All values below are estimates from a machine-learned model of what the named method would give, not calculations or measurements. Some random noise has been added.

For a system consisting of the nearest-neighbour pair of the Br_Ge substitutional defect and an interstitial Al atom in SiGe (F-43m), the ML-estimated HSE06 neutral-pair binding energy is about 3.4 eV.
The value we adopt for the ML-estimated HSE06 overall cluster binding energy (all species neutral, positive when more stable than the fully separated parts) of a complex of one vacancy and two As and two Te on adjoining lattice sites in silicon is 9.2 eV.
If ML-estimated HSE06 is used for a complex of Li occupying one Si site and the Cl-on-Si substitution at nearest-neighbour separation in silicon (remark: all defects neutral), the resulting pair binding energy is about 3.26 eV.
For a dopant-vacancy complex of composition Mg2C2V in Ge, we find the ML-estimated HSE06 total binding energy (fully separated minus clustered, neutral charge states throughout) to be 1.9 eV.
What does ML-estimated HSE06 give for the binding energy (cost of moving the two defects far apart, all species neutral) of the nearest-neighbour pair of the Si monovacancy and Cr at a site normally held by Ge in SiGe, ordered as zinc blende (the real alloy is random)? about 2.1 eV.
ML-estimated HSE06 predicts the neutral-pair binding energy (positive when the pair is more stable than its separate neutral parts) for H at an interstitial site and Br occupying one Ge site side by side in SiGe (F-43m) to be 2.1 eV.
Going by ML-estimated HSE06, the binding energy (neutral pair relative to its separate neutral parts, positive if bound) for a pair of adjacent defects in Ge comprising the Nb_Ge substitutional defect and S occupying one Ge site should be about 1.34 eV.
The neutral-state binding energy obtained with ML-estimated HSE06 for a complex of an extra Hf atom between lattice sites and Nb occupying one Ge site at nearest-neighbour separation in SiGe, ordered as zinc blende (the real alloy is random) is 1.7 eV.
